Values estimated by a neural network for materials that may not exist.

With ML-r2SCAN+rVV10, we obtain for C14H18O12S2Zn (P-1) an energy of cohesion of 4.72 eV atom⁻¹.

With ML-r2SCAN+rVV10, we obtain for Ge1 Se1 Zn1 (P3m1) an energy of cohesion of 3.09 eV atom⁻¹.

With ML-DFT-r2SCAN, we obtain for Ge1 Mg3 Ru4 (I4/mmm) an energy of cohesion of 4.33 eV atom⁻¹.

Calculations on Sr6Ni3O10 (Immm) with ML-DFT-r2SCAN yield an energy of cohesion of 5.13 eV atom⁻¹.

Calculations on P1 S3 Sc8 Te3 (R-3m) with ML-DFT-r2SCAN yield an energy of cohesion of 5.02 eV atom⁻¹.

Calculations on F4 Hg1 K3 O2 Ti1 (Cm) with ML-r2SCAN+rVV10 yield an energy of cohesion of 4.30 eV atom⁻¹.

Calculations on Ag2 Ca1 P2 S6 (C2/c) with ML-r2SCAN+rVV10 yield an energy of cohesion of 3.81 eV atom⁻¹.

Calculations on C2 S2 Sn1 Ta2 Ti1 (R-3m) with ML-DFT-r2SCAN yield an energy of cohesion of 6.47 eV atom⁻¹.

With ML-DFT-r2SCAN, we obtain for Sr6VNiAu6 (C2) an energy of cohesion of 3.46 eV atom⁻¹.

Calculations on ordered GaSb₀.₂₅As₀.₂₅P₀.₅ (Pc) with ML-r2SCAN+rVV10 yield an energy of cohesion of 3.51 eV atom⁻¹.

With ML-DFT-r2SCAN, we obtain for Nb3Ga4 (R-3) an energy of cohesion of 4.70 eV atom⁻¹.

With ML-DFT-r2SCAN, we obtain for Ag2 Ca1 Co1 F1 O8 (P-3m1) an energy of cohesion of 3.79 eV atom⁻¹.

Calculations on Cd1 S1 Sb4 Y4 (R3m) with ML-r2SCAN+rVV10 yield an energy of cohesion of 4.60 eV atom⁻¹.

With ML-DFT-r2SCAN, we obtain for Li6Al2B (P-62m) an energy of cohesion of 2.50 eV atom⁻¹.

With ML-DFT-r2SCAN, we obtain for Ba1 Co1 Sc2 (P4/mmm) an energy of cohesion of 3.78 eV atom⁻¹.

Calculations on C₁₀H₁₃NbO₆ (P1) with ML-r2SCAN+rVV10 yield an energy of cohesion of 4.96 eV atom⁻¹.

Calculations on ordered Na₀.₅Li₁.₅O (P4/nmm) with ML-DFT-r2SCAN yield an energy of cohesion of 3.75 eV atom⁻¹.

With ML-DFT-r2SCAN, we obtain for Ge7 Zr1 (Pmma) an energy of cohesion of 4.25 eV atom⁻¹.

Calculations on N4 O14 Si1 Ti1 (C2/c) with ML-r2SCAN+rVV10 yield an energy of cohesion of 4.41 eV atom⁻¹.

Calculations on Ag5 Fe1 Ni4 (P4/mmm) with ML-DFT-r2SCAN yield an energy of cohesion of 3.57 eV atom⁻¹.

Calculations on Cs1 Ga1 Na4 O4 (Pbca) with ML-DFT-r2SCAN yield an energy of cohesion of 3.57 eV atom⁻¹.

With ML-DFT-r2SCAN, we obtain for Ag3 Nb1 O8 Sc1 Ta1 (P6₃/mmc) an energy of cohesion of 5.74 eV atom⁻¹.

With ML-DFT-r2SCAN, we obtain for Ca1 O8 Sc4 Y1 (P2₁/m) an energy of cohesion of 6.87 eV atom⁻¹.

Calculations on C16 Li16 N4 O6 S2 (P-1) with ML-r2SCAN+rVV10 yield an energy of cohesion of 5.20 eV atom⁻¹.